According to ML-r2SCAN+rVV10 shifted to the HSE06 gap, ZrNAt in Pmmn has a refractive index at 589 nm of 2.84.
According to ML-r2SCAN+rVV10 shifted to the HSE06 gap, P12H9I2O3Pb in #8 has a refractive index at 589 nm of 2.42.
At the ML-r2SCAN shifted to the HSE06 gap level, Hf3V6Ga2O2F20 in P-1 shows a refractive index at 589 nm of 1.85.
At the ML-r2SCAN shifted to the HSE06 gap level, HfSrSe3 in #12 shows a refractive index at 589 nm of 3.10.
At the ML-r2SCAN+U+rVV10 shifted to the HSE06 gap level, Ga(AsO4)2 in C2/m shows a refractive index at 589 nm of 1.81.
According to ML-r2SCAN shifted to the HSE06 gap, ZnCu2S2 in #164 has a refractive index at 589 nm of 3.18.
At the ML-r2SCAN+U+rVV10 shifted to the HSE06 gap level, NiTi7Rb21Cl44 in #139 shows a refractive index at 589 nm of 1.72.
At the ML-r2SCAN shifted to the HSE06 gap level, InHfLu2SrF13 in #1 shows a refractive index at 589 nm of 1.61.
At the ML-r2SCAN shifted to the HSE06 gap level, Rb3SiH7 in #127 shows a refractive index at 589 nm of 1.73.
According to ML-r2SCAN+rVV10 shifted to the HSE06 gap, ZrY2K2S6 in #12 has a refractive index at 589 nm of 2.38.
At the ML-r2SCAN shifted to the HSE06 gap level, FeZnBi2O6 in #146 shows a refractive index at 589 nm of 2.41.
At the ML-r2SCAN shifted to the HSE06 gap level, ordered Cs1.5Rb0.5MgSn in #14 shows a refractive index at 589 nm of 3.28.
According to ML-r2SCAN+rVV10 shifted to the HSE06 gap, Hg2GeSe4 in #121 has a refractive index at 589 nm of 3.37.
At the ML-r2SCAN+rVV10 shifted to the HSE06 gap level, C15H17N3OS in P1 shows a refractive index at 589 nm of 1.84.
According to ML-r2SCAN+rVV10 shifted to the HSE06 gap, Cs2Se in #225 has a refractive index at 589 nm of 1.98.
According to ML-r2SCAN+rVV10 shifted to the HSE06 gap, ScBi2S4Cl in #12 has a refractive index at 589 nm of 3.18.
At the ML-r2SCAN shifted to the HSE06 gap level, Zr2BeSrN4 in #63 shows a refractive index at 589 nm of 2.94.
At the ML-r2SCAN shifted to the HSE06 gap level, V2Ba2TeO10 in #61 shows a refractive index at 589 nm of 2.04.
According to ML-r2SCAN+rVV10 shifted to the HSE06 gap, Cd4Zn12Al4Te16PN3 in #44 has a refractive index at 589 nm of 3.05.
According to ML-r2SCAN shifted to the HSE06 gap, SrLiRbP2O7 in #26 has a refractive index at 589 nm of 1.57.
At the ML model of an independent-particle absorption spectrum (r2SCAN+rVV10, shifted to HSE06's gap) level, BeMgTe2 in #115 shows a refractive index at 589 nm of 2.60.
According to ML-r2SCAN shifted to the HSE06 gap, Ruddlesden–Popper Ti3La2Na2O10 has a refractive index at 589 nm of 2.14.
At the ML-r2SCAN+rVV10 shifted to the HSE06 gap level, P12H8Br2CoN4 in #2 shows a refractive index at 589 nm of 2.23.
According to ML-r2SCAN+rVV10 shifted to the HSE06 gap, C20H16ClSeO in #2 has a refractive index at 589 nm of 2.02.
At the ML-r2SCAN+U shifted to the HSE06 gap level, SrLaFeSnO6 in Pc shows a refractive index at 589 nm of 2.12.
At the ML-r2SCAN+rVV10 shifted to the HSE06 gap level, C16H22SeIn in #118 shows a refractive index at 589 nm of 1.80.
According to ML-r2SCAN+U shifted to the HSE06 gap, Co4Cr4Mn3N3O12 in #1 has a refractive index at 589 nm of 2.80.
According to ML-r2SCAN shifted to the HSE06 gap, Tc2CaO8 in #12 has a refractive index at 589 nm of 2.09.
According to ML-r2SCAN+U shifted to the HSE06 gap, Mn4Mg3Ca21O32 in #14 has a refractive index at 589 nm of 2.00.
According to ML-r2SCAN+rVV10 shifted to the HSE06 gap, In3TlTe5 in #155 has a refractive index at 589 nm of 3.76.
At the ML-r2SCAN shifted to the HSE06 gap level, Ca2Bi4Pt5O18 in P-3m1 shows a refractive index at 589 nm of 2.72.
At the ML-r2SCAN shifted to the HSE06 gap level, Ba4P6N12S in #217 shows a refractive index at 589 nm of 2.02.